Machine-learning estimates, not calculations

1. Im-3m Li(110) deposited on Fm-3m Na2Se(110): surrogate r²SCAN+rVV10 (remark: this method failed a lab check: work of separation) W_sep 0.73 J/m^2
2. Pnnm CrB4(001) on P212121 BaSiO3(001): surrogate r²SCAN+rVV10 (remark: this method failed a lab check: work of separation) W_sep 1.45 J/m^2